Estimates for ideal, clean interfaces

* Fm-3m Rh(110) on P-6m2 TaN(11-20): ML-predicted r2SCAN+rVV10 work of separation 4.2 J m-2
* Ti8C5(01-12) (R-3m)/Ba2CaWO6(110) (I4/m) stack: ML-predicted r2SCAN+rVV10 (remark: this method failed a lab check: work of separation) work of separation 2.8 J m-2
* Cmc21 Bi2SiO5(110) on R-3m Cs2O(10-14): ML-predicted r2SCAN+rVV10 work of separation 0.8 J m-2
* TiW(100) (Fd-3m) [bcc (100)]/Ni3P(100) (I-4) stack: ML-predicted r2SCAN+rVV10 work of separation 5.1 J m-2